Estimated by a model fitted to DFT

formula; case; method; neutral binding energy [eV]
monoclinic HfO2; La_Hf-O_i pair; ML-HSE06; 1.09